Machine-learning estimates, not calculations

{"formula": "monoclinic hafnium(IV) oxide", "case": "Fe interstitial neighboring a Na dopant on a Hf site", "xc": "ML-predicted HSE06", "binding energy (positive if they attract) (Na_Hf(-3) + Fe_i(+2) → Na_Hf–Fe_i(-1)) [eV]": 2.45}
{"formula": "carborundum", "sg": "P63mc, #186", "case": "Sr diffusing interstitially, 4H, 2+ charge state", "xc": "estimated r2SCAN", "migration barrier [eV]": 2.37}